A fitted model's guesses.

Calculations on Mn2PdO6 (space group P-31m) (at 300 K) with ML-r2SCAN+U+rVV10 yield a heat-capacity-weighted anharmonic linewidth (% of frequency) of 0.31.
With ML-r2SCAN, we obtain for Ti13Hf2Al3Sb9 (space group P63/mcm, no. 193) a crystal binding energy relative to isolated atoms of 4.59 eV atom⁻¹.
Calculations on SbS (space group Pbcn, no. 60) with ML-r2SCAN+rVV10 yield a Debye temperature θD of 194 K.
Calculations on Co3RuNi5 (space group P-1, no. 2) with ML-r2SCAN yield an absolute spin polarisation at the Fermi level of 52.9 %.
Calculations on amorphous Si39B38Al23 oxide with ML-r2SCAN+rVV10 (remark: a learned potential made the glass) yield an average bond length of 1.576 angstrom.
With ML-r2SCAN, we obtain for La2TaRu3 (space group P-31m) an ε2^inter(5 eV) of 11.1.
Calculations on CuAlB4 (space group Immm, no. 71) with ML-r2SCAN yield a reflectance at the dip minimum of 32.5 %.
With ML-r2SCAN+rVV10, we obtain for Ca2Ga3Bi4 (space group Cmce, no. 64) a resistivity–mean free path product (ρλ) of 27.7 ×10⁻¹⁶ Ω m².